Task: estimate the ML-r2SCAN+rVV10 result for AuTlBr3 in Cmc2_1.
Answer: elastic shear modulus 6.6 GPa